Rough figures, taken from calculations and perturbed at random

GeO2, interstitial W with charge +3, rutile, unpaired electrons: 1 by approximate r2SCAN -> diffusion barrier (along [0 0 1]) 2.72 eV
α-quartz SiO2, one C atom in place of a host O atom and one B atom in place of a host Si atom on neighbouring sites by approximate HSE06 (remark: B_Si–C_O(+3) may not be converged; the host may rearrange around B_Si–C_O(+3)) -> CBM-referenced depth of ε(+3/+1) 6.72 eV
beta-Si3N4 (space group P63/m), P on the Si sublattice immediately neighbouring Ti substituting for Si by approximate HSE06 -> binding energy for all-neutral constituents 2.26 eV
monoclinic HfO2, nearest-neighbor pair of tungsten substituting for hafnium and a La_Hf substitution by approximate HSE06 -> binding energy (positive if they attract) (between neutral defects) 2.95 eV
HfZrO4 (space group Pc), substitutional W on the Hf site in the first coordination shell of a single C atom replacing O, an ordered alloy by approximate HSE06 (remark: some electrons of C_O–W_Hf(-4) may be the host's own) -> binding energy (attraction positive) for C_O(-2) + W_Hf(-2) → C_O–W_Hf(-4) -0.03 eV
BeO, substitutional Li on the Be sublattice diffusing with a Be vacancy in the -3 charge state, wurtzite by approximate r2SCAN (remark: The guest and the vacancy have formal charges of one sign, so they may repel, and be kept together only by the definition) -> diffusion barrier (within the (0 0 1) plane) 1.87 eV
Al2O3 (space group C2/m), diffusing Cr interstitials [0], θ-phase, unpaired electrons: 4 by approximate r2SCAN -> rate-limiting migration barrier (along [0 1 0]) 0.25 eV
W, Al_W + V_W complex, bcc by approximate r2SCAN -> migration barrier (in all three dimensions) 2.01 eV
4H-SiC, H atom at an interstitial site beside C on the Si site by approximate HSE06 -> ε(0/-1) referenced to the valence band edge 2.94 eV
wurtzite GaN, nearest-neighbour pair of a single Cd atom replacing Ga and the O_N substitutional defect by approximate HSE06 -> binding energy (positive if they attract) (Fermi level at mid-gap) 1.21 eV
2H-MoS2, N at a S site paired with N substituting for S by approximate HSE06 (remark: N_S–N_S(-2) has its parts in two layers) -> 0/-2 level below the conduction band minimum 0.87 eV
anatase TiO2, V_O vacancy next to a H_i interstitial by approximate HSE06 (remark: the atom fills the vacancy) -> binding energy (positive if they attract) (between neutral defects) 0.6 eV